ML-r²SCAN+rVV10 shifted to the HSE06 gap predicts that BeH22C14O8 (P4/nnc) has a direct absorption edge (α = 10 μm⁻¹) of 5.59 eV. ML-r²SCAN shifted to the HSE06 gap with spin–orbit coupling predicts that Sr2PoBr2 (P-3m1) has a direct absorption edge (α = 10 μm⁻¹) of 3.38 eV. ML-r²SCAN+U+rVV10 shifted to the HSE06 gap gives Rb2AgCrCl6 (C2/m) a direct absorption edge (α = 10 μm⁻¹) of 3.75 eV. ML-r²SCAN+rVV10 shifted to the HSE06 gap predicts that VK2As2 (Ibam) has a direct absorption edge (α = 10 μm⁻¹) of 1.32 eV. ML-r²SCAN shifted to the HSE06 gap gives Mo2Ga3La4O16 (C2/c) a direct absorption edge (α = 10 μm⁻¹) of 2.96 eV. ML-r²SCAN shifted to the HSE06 gap predicts that CrRbTe2 (R3m) has a direct absorption edge (α = 10 μm⁻¹) of 1.71 eV. ML-r²SCAN shifted to the HSE06 gap with spin–orbit coupling gives Ag2Na4I3Cl3 (I-42d) a direct absorption edge (α = 10 μm⁻¹) of 4.83 eV. ML-r²SCAN+U shifted to the HSE06 gap gives NiCoTi3P6O24 (P1) a direct absorption edge (α = 10 μm⁻¹) of 1.96 eV.